Estimated by a model fitted to DFT

alpha-Al2O3 (space group R-3c), Ta on Al's site next to Y on Al's site by ML-HSE06 -> binding energy Eb (energy released on pairing) for Ta_{Al}^+ + Y_{Al}^0 -> (Ta_{Al}-Y_{Al})^+ 0.27 eV
beta-Ga2O3 (space group C2/m), As on Ga's site next to Cl on O's site by surrogate HSE06 -> binding energy Eb (energy released on pairing) for neutral pair from neutral constituents 0.22 eV
monoclinic ZrO2 (space group P21/c), Ba on Zr's site next to Na on Zr's site by ML-estimated HSE06 -> binding energy Eb (energy released on pairing) for neutral pair from neutral constituents 2.39 eV
2H-WS2 (space group P63/mmc), vacancy of S next to interstitial Na by surrogate HSE06 -> binding energy Eb (energy released on pairing) for V_{S}^- + Na_{i}^+ + e⁻ -> (V_{S}-Na_{i})^- 0.9 eV
alpha-quartz SiO2 (space group P3221), P on Si's site next to interstitial Be by surrogate HSE06 -> binding energy Eb (energy released on pairing) for P_{Si}^+ + Be_{i}^0 -> (P_{Si}-Be_{i})^+ 2.22 eV
wurtzite ZnO (space group P63mc), interstitial Zn next to interstitial Zn by ML-estimated HSE06 -> binding energy Eb (energy released on pairing) for Zn_{i}^2+ + Zn_{i}^2+ -> (Zn_{i}-Zn_{i})^4+ -1.61 eV
zinc-blende ZnSe, Br–In defect pair (Br_{Se}–In_{Zn}) by ML-predicted HSE06 -> binding energy Eb (energy released on pairing) for Br_{Se}^+ + In_{Zn}^+ + 2 e⁻ -> (Br_{Se}-In_{Zn})^0 -0.04 eV
molybdenite (molybdenum disulfide) (space group P6_3/mmc), Al–Cr defect pair (Al_{Mo}–Cr_{i}) by ML-HSE06 -> binding energy Eb (energy released on pairing) for neutral pair from neutral constituents 3.74 eV
monoclinic hafnium oxide (space group P2_1/c), Sr–Be defect pair (Sr_{Hf}–Be_{i}) by estimated HSE06 -> binding energy Eb (energy released on pairing) for Sr_{Hf}^2- + Be_{i}^2+ -> (Sr_{Hf}-Be_{i})^0 1.34 eV
zinc-blende SiGe (space group F-43m), Be–Zr defect pair (Be_{Si}–Zr_{Si}), ordered alloy phase by ML-estimated HSE06 -> binding energy Eb (energy released on pairing) for neutral pair from neutral constituents 0.09 eV
β-silicon nitride, Ba–Ti defect pair (Ba_{Si}–Ti_{Si}) by ML-predicted HSE06 -> binding energy Eb (energy released on pairing) for EF = Ev + Eg/2 0.49 eV
Y2O3 (space group Ia-3), B migration by the interstitial mechanism, bixbyite, charge -1 by ML-predicted r2SCAN -> migration barrier 1.83 eV
fluorite calcium fluoride, Ag–S defect pair (Ag_{Ca}–S_{F}) by ML-estimated HSE06 (remark: shallow levels aren't counted) -> transition level (4+/3+) above Ev 0.68 eV
4H-silicon carbide, Cl–Cl defect pair (Cl_{C}–Cl_{C}) by ML-HSE06 (remark: shallow levels aren't counted) -> transition level (6+/4+) above Ev 0.6 eV
α-gallium nitride, S–C defect pair (S_{N}–C_{i}) by estimated HSE06 (remark: shallow levels aren't counted) -> triple donor level (3+/2+) above Ev 0.67 eV
cubic zinc sulfide, Se–Na defect pair (Se_{S}–Na_{i}) by surrogate HSE06 -> binding energy Eb (energy released on pairing) for p-type limit, EF = Ev -0.12 eV